Surrogate-model predictions

Within estimated HSE, a H interstitial complexed with a Ti atom occupying a Hf lattice site (H(i)–Ti(Hf)) in ferroelectric orthorhombic hafnium oxide (remark: shallow levels aren't counted) is found to have a (2-/3-) triple acceptor level above the valence band of 5.26 eV. A Ta atom occupying a Ge lattice site complexed with a Li atom occupying a Ge lattice site (Ta(Ge)–Li(Ge)) in rutile germanium dioxide was studied in ML-estimated HSE, where its Eb (isolated defects minus complex) for Fermi level at the conduction band minimum equals 1.7 eV. A F interstitial complexed with an Ag atom occupying a Si lattice site (F(i)–Ag(Si)) in 4H-silicon carbide was studied in estimated HSE, where its Eb (isolated defects minus complex) for (Ag(Si)–F(i))^{4-} formed from Ag(Si)^{3-} + F(i)^{-} equals -0.79 eV. A Cu atom occupying a Si lattice site complexed with an Al atom occupying a Si lattice site (Cu(Si)–Al(Si)) in α-quartz silica (P3221, No. 154) was studied in ML-HSE, where its Eb (isolated defects minus complex) for (Al(Si)–Cu(Si))^{0} formed from Al(Si)^{0} + Cu(Si)^{0} equals 1.1 eV. A Li interstitial complexed with a Li interstitial (Li(i)–Li(i)) in diamond cubic silicon was studied in estimated HSE, where its Eb (isolated defects minus complex) for Fermi level at the conduction band minimum equals -0.03 eV. Within surrogate r²SCAN, V(O)-mediated Cl(O) diffusion in bixbyite yttrium oxide (Ia-3, No. 206) (triply positive) is found to have a migration barrier of 1.77 eV. A Zn atom occupying a Ga lattice site complexed with a Na atom occupying a Ga lattice site (Zn(Ga)–Na(Ga)) in wurtzite gallium nitride was studied in ML-HSE (remark: shallow levels aren't counted), where its (-/2-) double acceptor level above the valence band equals 1.04 eV. A Te atom occupying a Se lattice site complexed with a Cd atom occupying a W lattice site (Te(Se)–Cd(W)) in 2H-tungsten diselenide (P63/mmc, No. 194) was studied in ML-HSE (remark: shallow levels aren't counted), where its (+/0) donor level above the valence band equals 0 eV. An In atom occupying a Zr lattice site complexed with a Ge atom occupying a Zr lattice site (In(Zr)–Ge(Zr)) in monoclinic zirconia was studied in ML-estimated HSE (remark: shallow levels aren't counted), where its (+/0) donor level above the valence band equals 0.53 eV. Within ML-r²SCAN, Ni migration by the vacancy mechanism in Al2O3 (R-3c) (corundum, on Al's site, paired with a vacancy of Al, charge -4) is found to have a migration barrier of 2.33 eV. A vanadium interstitial complexed with the In self-interstitial in CuAu-I ordered In0.5Ga0.5As (ordered alloy) was studied in estimated HSE (remark: shallow levels aren't counted), where its (2+/+) double donor level above the valence band equals 0.48 eV. Within estimated HSE, interstitial N next to interstitial O in diamond-cubic Ge (Fd-3m) is found to have an Eb (isolated defects minus complex) for Fermi level in the middle of the gap of 1.24 eV. Migration of the Sn interstitial in hexagonal lanthanum oxide (P-3m1, No. 164) (doubly positive) was studied in ML-predicted r²SCAN, where its migration barrier equals 1.24 eV. Within ML-estimated HSE, a Ta atom occupying an Al lattice site complexed with a Mg atom occupying an Al lattice site (Ta(Al)–Mg(Al)) in rhombohedral lanthanum aluminate (R-3c, No. 167) (remark: shallow levels aren't counted) is found to have a (0/-) acceptor level above the valence band of 5.01 eV. Migration of the O interstitial in zinc blende gallium arsenide (F-43m, No. 216) (net charge 0) was studied in ML-estimated r²SCAN, where its migration barrier equals 1.96 eV. Within ML-estimated HSE, a Ge atom occupying a Zn lattice site complexed with a Cd atom occupying a Zn lattice site (Ge(Zn)–Cd(Zn)) in zinc blende ZnS is found to have an Eb (isolated defects minus complex) for (Cd(Zn)–Ge(Zn))^{0} formed from Cd(Zn)^{0} + Ge(Zn)^{0} of 0.21 eV. Within ML-predicted HSE, Ge on Mo's site next to S on Mo's site in 2H-MoS2 (P63/mmc) is found to have an Eb (isolated defects minus complex) for (Ge(Mo)–S(Mo))^{0} formed from Ge(Mo)^{0} + S(Mo)^{0} of 0.21 eV. A Mo atom occupying a Ga lattice site complexed with a B atom occupying a Ga lattice site (Mo(Ga)–B(Ga)) in zinc blende gallium phosphide was studied in surrogate HSE (remark: shallow levels aren't counted), where its (0/-) acceptor level above the valence band equals 1.75 eV. A Sn atom occupying an In lattice site complexed with a Si atom occupying an O lattice site (Sn(In)–Si(O)) in bixbyite indium oxide was studied in estimated HSE (remark: shallow levels aren't counted), where its (7+/5+) transition level above the valence band equals 0.79 eV. Within ML-predicted r²SCAN, Ar migration by the interstitial mechanism in InP (F-43m) (zinc-blende, charge +2) is found to have a migration barrier of 1.35 eV. In on Ti's site next to interstitial N in rutile TiO2 (P42/mnm) was studied in ML-HSE (remark: shallow levels aren't counted), where its (3+/2+) triple donor level above the valence band equals 0.51 eV. A Mg atom occupying a Sn lattice site complexed with a Cl atom occupying an O lattice site (Mg(Sn)–Cl(O)) in rutile tin dioxide (P42/mnm, No. 136) was studied in surrogate HSE (remark: shallow levels aren't counted), where its (+/0) donor level below the conduction band equals 2.14 eV. A Sr atom occupying a Cu lattice site complexed with a C atom occupying a Cu lattice site (Sr(Cu)–C(Cu)) in cuprite (cuprous oxide) was studied in ML-estimated HSE, where its Eb (isolated defects minus complex) for (C(Cu)–Sr(Cu))^{+} formed from C(Cu)^{0} + Sr(Cu)^{+} equals 0.87 eV. S on O's site next to W on Hf's site in HfZrO4 (Pc) (an ordered alloy) was studied in ML-estimated HSE, where its Eb (isolated defects minus complex) for (S(O)–W(Hf))^{8+} formed from S(O)^{6+} + W(Hf)^{2+} equals -1.28 eV. Within surrogate HSE, a Be atom occupying a Ga lattice site complexed with a B atom occupying a Ga lattice site (Be(Ga)–B(Ga)) in monoclinic gallium oxide (remark: shallow levels aren't counted) is found to have a (0/-) acceptor level above the valence band of 1.37 eV. Within estimated HSE, Fe on Sn's site next to interstitial C in α-SnO (P4/nmm) is found to have an Eb (isolated defects minus complex) for Fermi level in the middle of the gap of 0.47 eV. Within ML-HSE, a C atom occupying an Al lattice site complexed with a C atom occupying an Al lattice site (C(Al)–C(Al)) in wurtzite aluminum nitride (remark: shallow levels aren't counted) is found to have a (-/2-) double acceptor level above the valence band of 4.36 eV. An I atom occupying an O lattice site complexed with a Ba atom occupying an In lattice site (I(O)–Ba(In)) in IGZO (P2/m, No. 10) (ordered alloy) was studied in ML-predicted HSE, where its Eb (isolated defects minus complex) for (Ba(In)–I(O))^{+} formed from Ba(In)^{0} + I(O)^{+} equals 0.82 eV. Within ML-estimated HSE, a N atom occupying an O lattice site complexed with an As atom occupying an O lattice site (N(O)–As(O)) in zincite (zinc oxide) is found to have an Eb (isolated defects minus complex) for (As(O)–N(O))^{+} formed from As(O)^{+} + N(O)^{0} of 1.34 eV. A K atom occupying a B lattice site complexed with a C atom occupying a N lattice site (K(B)–C(N)) in h-boron nitride was studied in ML-HSE, where its Eb (isolated defects minus complex) for Fermi level at the valence band maximum equals 2.83 eV. A Zr-site vacancy complexed with a S atom occupying an O lattice site (V(Zr)–S(O)) in zircon (ZrSiO4) was studied in ML-predicted HSE, where its Eb (isolated defects minus complex) for (S(O)–V(Zr))^{2+} formed from S(O)^{2+} + V(Zr)^{0} equals 6.84 eV. Within ML-predicted HSE, a Na interstitial complexed with a N-site vacancy (Na(i)–V(N)) in β-silicon nitride is found to have an Eb (isolated defects minus complex) for neutral defects of 4.2 eV.